Rough figures, taken from calculations and perturbed at random

1. 4H-SiC, complex of O at an interstitial site and substitutional Cl on the C site at nearest-neighbour separation: approximate HSE06 binding energy for Cl_C(0) + O_i(0) → Cl_C–O_i(0) 2.96 eV